crystal; symmetry; case; theory; remark; result
Ni10Sn6Po9O40; C2/c, monoclinic; point defect Vac_{Ni}⁰, Ni-rich limit; ML-r2SCAN+U; -; E_form 4.13 eV
crystalline TaZrN2 in contact with a-Al2O3, with 7 O/nm² at the interface; -; -; ML-r2SCAN meta-GGA; "a learned potential made the glass; this method failed a lab check"; gate electrode EWF 4.85 eV
Rh2Pt6P3; I41md, tetragonal; Pt vacancy migration, path: the easiest; ML-r2SCAN on a learned potential's paths; -; migration barrier 1.50 eV
Fe2CoSi; F-43m, cubic; Co–Fe exchange defect, charge: 0; ML-r2SCAN meta-GGA; -; ΔE for site exchange of a nearby atom pair -0.11 eV
Cs5K3Sb3I3Cl26; P-1; (010) surface, from the bulk band edges; ML-r2SCAN+rVV10; -; valence band maximum below the vacuum level 6.28 eV
K2ScNp3O12; R-3m, rhombohedral; -; ML-r2SCAN meta-GGA; -; incompressibility 70 GPa
CdV2O4; P1; -; ML-r2SCAN+U, with HSE06's ε∞; -; total (electronic + ionic) dielectric constant 13.5
ordered TiTa0.5Nb0.5; F-43m, cubic; -; ML-r2SCAN meta-GGA; -; Drude plasma frequency 5.90 eV
SiN1.128 glass (ρ = 2.841 g/cm³); -; -; ML-r2SCAN+rVV10; a learned potential made the glass; elastic modulus 245 GPa
SrHfUO6; P312, trigonal; -; ML-r2SCAN meta-GGA; -; ion-clamped dielectric constant 3.91
Ti2MnC3(10-10); P63/mmc, hexagonal; -; an ML model of the study of adsorption in HSE06 (starting from r2SCAN's structures); -; nitrogen adsorption energy calculated with the HSE06 hybrid functional -0.70 eV
Pnma GeS(100) covered by Fd-3m ZnGa2O4(100); -; -; ML-r2SCAN+rVV10 with HSE06 band edges; -; valence-band offset (ZnGa2O4 minus GeS) -3.47 eV
In0.1875Ga0.8125As/GaAs0.1875Sb0.8125 on AlP0.625Sb0.375(110); -; -; ML-HSE06 + spin-orbit coupling; this method failed a lab check; valence-band offset (In0.1875Ga0.8125As minus GaAs0.1875Sb0.8125) -0.87 eV
BaTi2O4; P2/c, monoclinic; -; ML-HSE06 hybrid DFT; -; predicted VBM–CBM gap 1.68 eV
RuB3; P3m1; -; ML-r2SCAN meta-GGA; -; rigidity modulus 176 GPa
4H SiC(0001)B covered by P63/mmc LiO(11-20), fit 3; -; -; ML-r2SCAN+rVV10 with HSE06 band edges; -; valence-band offset (LiO minus SiC) -1.12 eV